A native fluorine interstitial (F_i) in trigonal CaAgGaF6 in P-31c (under the most favorable growth conditions for the defect) was studied in ML-r²SCAN with HSE06 band edges (remark: further charges may be stable), where its ΔHf (EF = E_VBM + Eg/2) equals 0.08 eV.
Se vacancy in MgHgTeSe in R3m (in the growth that favours it most) was studied in ML-r²SCAN+rVV10 with HSE06 band edges (remark: further charges may be stable), where its ΔHf (EF = E_VBM + Eg/2) equals 1.51 eV.